According to ML-r2SCAN+rVV10, Cr2 S2 Sr5 (Cmc2₁) has a predicted energy band gap of 0.0 eV.
At the ML-r2SCAN meta-GGA level, Ga5 Ir3 V18 Zn12 (P3m1) shows a formation energy per atom of -0.2 eV atom⁻¹.
According to ML-r2SCAN meta-GGA, a neutral Co vacancy defect (Vac_Co) in Co1 Pt1 Zn2 (P4/mmm) (Co-rich) has a formation enthalpy of 0.5 eV.
According to ML-r2SCAN meta-GGA, Au2 Cd5 O8 (I4/mmm) (at 300 K) has a κL (isotopically pure) of 5 W m⁻¹ K⁻¹.